Estimates, from a fitted model

# ML-estimated highest zone-center phonon frequency [cm^-1]; ML-estimated Debye characteristic temperature [K]; ML-estimated Young's modulus [gigapascals]; ML-estimated melting temperature [K]; ML-estimated linear thermal expansivity [×10⁻⁶ K⁻¹]
NiS₁.₈Se₀.₂ | 460 400 135 1200 11.9
Ca₆Mn₃Zn₂Ge₄O₂₂ | 790 450 111 1500 8.9
KP(GeO₃)₂ | 1100 390 78 1100 12.3
Au₁.₂Al₀.₈O₃ | 740 400 197 1400 7.1